Estimated by a model fitted to DFT

4H-SiC [P63mc], Sn on C's site next to interstitial H by estimated HSE06 hybrid DFT -> pairing energy for (Sn_C-H_i)²⁺ formed from Sn_C⁺ + H_i⁺ (positive if bound) 0.17 eV
wurtzite gallium nitride [P63mc], Cl_i–Be_i pair by surrogate HSE06 hybrid DFT -> pairing energy for (Be_i-Cl_i)⁺ formed from Be_i²⁺ + Cl_i⁻ (positive if bound) 1.6 eV
m-zirconia, Y_Zr–Mg_Zr pair by ML-estimated HSE06 hybrid DFT -> pairing energy for (Mg_Zr-Y_Zr)⁺ formed from Mg_Zr⁺ + Y_Zr⁰ (positive if bound) 0.9 eV
monoclinic HfO2 [P21/c], In on Hf's site next to interstitial N by ML-estimated HSE06 hybrid DFT -> pairing energy for (In_Hf-N_i)²⁺ formed from In_Hf⁻ + N_i³⁺ (positive if bound) 1.35 eV
wurtzite aluminum nitride, Cl_N–C_N pair by ML-predicted HSE06 hybrid DFT -> pairing energy for Fermi level at the valence band maximum (positive if bound) -1.38 eV